monoclinic Al7 In1 N8 (Cm) / ML-r2SCANh / electronic permittivity: 4.35
rhombohedral Mo1 O17 Tm4 Zr4 (R3m) / ML-r2SCANh / electronic permittivity: 4.48
orthorhombic Ba3 O8 Ta2 (Cmce) / ML-r2SCAN / electronic permittivity: 3.37
tetragonal As1 O4 Yb1 (I41/amd) / ML-r2SCAN / electronic permittivity: 3.69
monoclinic Hf1 N8 Si5 (C2/m) / ML-r2SCAN / electronic permittivity by r2SCAN: 4.85
Cd4BeO5 (I-4) / ML-HSE06 / electronic permittivity: 4.45
CaPt(BO3)2 (R-3) / ML-HSE06 / electronic permittivity: 3.83
rhombohedral Rb1 S2 Sc1 (R-3m) / ML-r2SCAN and r2SCAN+rVV10 / electronic permittivity: 5.11
BaAl2Te4 (P4/nbm) / ML-r2SCAN and r2SCAN+rVV10 / electronic permittivity: 6.18
rhombohedral As6 Mg3 Se1 Si3 Zn1 (R3) / ML-r2SCAN / electronic permittivity: 8.4
Ba2Sb2S5 (Ima2) / ML-r2SCAN and r2SCAN+rVV10 / electronic permittivity: 7.50
triclinic Ag2 Ba1 Ge1 S1 Se3 (P1) / ML-HSE06 / electronic permittivity: 6.30